Provenance: each value below was estimated by a machine-learned model emulating the named method, and none was calculated or measured. Some random noise has been added.

According to ML-predicted r2SCAN, the work of separation for the Au(111)/B-ended CuAl2-structured W2B(001) interface after the addition of 11.9 atoms of H per square nanometre (remark: not checked against measurements) equals 0.61 J/m².
This section concerns the Fe interstitial at the interface between CoSi2 (fluorite type) and Si(111) (remark: an idealized interface), whose segregation energy in ML-predicted r2SCAN is -2.8 eV.
Note that the ML-predicted HSE06 binding energy (positive if they attract) (between neutral defects) for the complex formed by a substitutional Pt impurity at the Y site and a substitutional Ba impurity at the Y site in cubic yttrium oxide (#206) is 0.78 eV.
At the ML-predicted HSE06 level, the binding energy Eb (neutral pair from neutral constituents, positive means attraction) for a vacancy–zinc defect pair (v_{Y}–Zn_{i}) in C-type O3Y2 is 9.0 eV.
Applied to Mg occupying one Ge site placed at the amorphous TiO2-on-Ge(100) interface (remark: an idealized interface; a learned potential made the glass), ML-predicted r2SCAN gives the bulk-to-interface transfer energy (dopant energy at the best interface site minus that in the semiconductor) as -2.7 eV.
For reference, the ML-predicted HSE06 interstitial trapping energy (energy before capture minus energy after, neutral charge states throughout) for one Co atom in an interstitial position held at a complex of one vacancy and three N on adjoining lattice sites in diamond cubic silicon is 1.11 eV.
When a hydrogen–palladium defect pair (H$_\text{Ge}$–Pd$_\text{i}$) in diamond-cubic Ge (Fd$\bar{3}$m) is treated with ML-predicted HSE06, the binding energy for neutral pair from neutral constituents (positive = bound) is 2.6 eV.
For Pd on Si's site next to Te on Si's site in diamond cubic Si (Fd-3m), we find the ML-predicted HSE06 E_bind (neutral pair from neutral constituents, positive means attraction) to be about 2.7 eV.
The E_bind for neutral defects (positive if bound) for H(i)–As(Ge) in diamond-cubic Ge, according to ML-predicted HSE06, is 0.6 eV.
Density functional theory with ML-predicted HSE06 puts the interstitial binding energy (relative to the existing neutral cluster and a distant neutral interstitial, positive if bound) for a complex of one vacancy and one Bi on adjoining lattice sites in diamond-cubic germanium (#227) after capturing one Zr atom in an interstitial position at 2.9 eV.
In this work, the binding energy (positive if bound) for neutral pair from neutral constituents for Bi on C's site next to Ge on Si's site in 4H-SiC (P63mc) at the ML-predicted HSE06 level is 0.8 eV.
Going by ML-predicted r2SCAN, the segregation energy per dopant atom for interstitial Zr at the Si(110) face beneath a layer of Zr5Te4 (remark: an idealized interface) should be about -3.8 eV.
